Neural-network predictions for real and hypothetical materials (not first-principles results).

Crystal	Space group	Case	Method	Remark	Result
SnGe3O8	Cmmm	O vacancy	ML-HSE	further charges may be stable	(+/0) CTL above the VBM 2.5 eV
MgS/AlSb0.625As0.375 heterojunction (substrate: InP(001))	-	-	ML-HSE06 + spin-orbit coupling	this method failed a lab check	conduction band offset of AlAs0.375Sb0.625 with respect to MgS 0.0 eV
C6Na5O2Cl	P-1	-	ML-HSE	-	estimated E_g 3.4 eV
Y3ScSe8 (01-11) surface	P-3m1	-	ML-RPBE	-	nitrogen adsorption energy calculated with the RPBE functional 1.2 eV
glassy Ge0.36Hf0.32La0.2Al0.12O0.74N0.74	-	-	ML-r²SCAN	a learned potential made the glass	static relative permittivity 18
Rb2Cd5F12	R-3m	(0001) surface	ML-r2SCAN+rVV10	-	ionization potential 6.5 eV
Rb3TlLa2Te6 (010) surface	C2/c	-	ML-r²SCAN	-	ionization potential 4.4 eV
Ge2SiO6	P42/mnm	H_i	an ML model of the study of a defect (r2SCAN, against HSE06's band edges)	further charges may be stable	formation energy of the defect with the Fermi level at mid-gap, under growth conditions that favour it 1.0 eV
AgI (110) (F-43m)/CaTe (100) (Fm-3m)	-	-	ML-r2SCAN+rVV10 with HSE06 band edges	-	valence band offset of AgI with respect to CaTe -0.6 eV
glassy S46As36Ge18	-	-	ML-r2SCAN+rVV10	a learned potential made the glass	modulus of elasticity in tension 20 GPa
glassy SiO2-Sc2O3-Al2O3 (molar ratio 66.7:19.3:14)	-	-	ML-r²SCAN	a learned potential made the glass	formation energy per atom (ΔE_f) -3.2 eV per atom
Zn2SiO4-IV	-	at 300 K	ML-r²SCAN	-	lattice thermal conductivity κ_pure of isotopically pure material 5 W m-1 K-1
Hf2Nb2Pt	I4/mmm	-	ML-r²SCAN	-	plasma frequency ω_p 4.9 eV
Ca3GaSiRh2O9	R-3c	-	ML-r2SCAN0	without LO-TO splitting	highest optical phonon frequency at Γ 904 cm⁻¹
KMgF3	Pm-3m	Cl on F's site	ML-r2SCAN with HSE06 band edges	further charges may be stable	(0/-) CTL above the VBM 8.5 eV
Ga0.1875In0.8125As/In0.25Ga0.75As0.5625Sb0.4375 heterojunction (substrate: InP(001))	-	-	ML-HSE06 + spin-orbit coupling	this method failed a lab check	conduction band offset of In0.25Ga0.75As0.5625Sb0.4375 with respect to In0.8125Ga0.1875As 0.4 eV